Compound  Space group  Method  Remark  Result
Zn$_{2}$BaO$_{3}$  Immm, No. 71  ML-r2SCAN+rVV10  -  bulk modulus K 134 GPa
Ru$_{3}$TiHf$_{2}$  P4/mmm, No. 123  ML-r2SCAN meta-GGA  -  bulk modulus K 215 GPa
SnBe$_{2}$Ag$_{2}$S$_{5}$  Pbcn, No. 60  ML-r2SCAN and r2SCAN+rVV10  -  ε(0) 10.0
In$_{3}$Cu/a-Al$_{2}$O$_{3}$ interface  -  ML-r2SCAN meta-GGA  a learned potential made the glass  unrelaxed W$_{ad}$ 0.40 J m⁻²